Estimates, from a fitted model

Columns: ML-estimated bulk modulus B [GPa]; ML-estimated highest phonon frequency [cm⁻¹]; ML-estimated Young's modulus [GPa]
CeNi3B 140, 552, 157
YbNi<sub>3</sub>B<sub>0.1</sub>Rh<sub>0.9</sub> 170, 331, 170
KLi<sub>2</sub>H<sub>6</sub>N<sub>3</sub> 20, 3065, 39.0
HfMo 160, 193, 142
Eu<sub>2</sub>Ir<sub>2</sub>Se<sub>7</sub> 68, 234, 77
Mg<sub>0.99</sub>Mn<sub>0.01</sub>O<sub>2</sub>H<sub>2</sub> 41, 4014, 88
TmN4 76, 2137, 97
BaNi<sub>2</sub>Se<sub>9</sub> 32, 282, 43.7
Na3BeC2N3 36, 2181, 42.3
CsBr3 7.3, 234, 9.7
Ge<sub>2</sub>Mo<sub>3</sub>C 220, 544, 287
Nb0.15Mo0.85B2 280, 882, 482
Mn<sub>2</sub>O 120, 476, 159
TaRe<sub>2</sub> 330, 233, 313
LaRh<sub>5</sub> 160, 247, 189
HfSnS 120, 292, 162
Ni85Ge15 [Im-3m] 190, 298, 218
Ba<sub>2</sub>CuMoS<sub>6</sub> 48, 453, 58
Ti2BSe 150, 610, 232
Na<sub>6</sub>Al<sub>3</sub>BTe<sub>6</sub>S<sub>3</sub> 23, 699, 26.5
Ni<sub>3</sub>Cs<sub>2</sub>P<sub>3</sub>HO<sub>12</sub> 52, 1591, 79
PN (phosphorus mononitride) 59, 961, 138
SrFe(GeO<sub>3</sub>)<sub>2</sub> 100, 854, 115
Ta<sub>3</sub>AgS<sub>8</sub> 67, 441, 68
Ti<sub>1.108</sub>Fe<sub>1.142</sub>Os<sub>0.08</sub>Sb 130, 298, 160
Zr<sub>0.98</sub>Sn<sub>0.02</sub>Te<sub>2</sub> 30, 221, 48.5
Li<sub>6</sub>SrO<sub>4</sub> 78, 612, 139
Ti2AsIn 110, 320, 138
Ag<sub>0.3</sub>Pd<sub>0.7</sub>Te<sub>2</sub> [P-3m1] 61, 179, 63
Sr<sub>2</sub>NiO<sub>2</sub>P<sub>2</sub>Se<sub>2</sub> 52, 782, 73
Eu<sub>3</sub>Au<sub>2</sub> 36, 119, 37.5
Cu3C [Pm-3m] 140, 642, 137